Crystal & Theory & Remark & E_form [eV/atom] \\
\hline
amorphous SiO2-TiO2-La2O3 (molar ratio 75.5:18.1:6.4) & ML-r²SCAN & a learned potential made the glass & -3.0 \\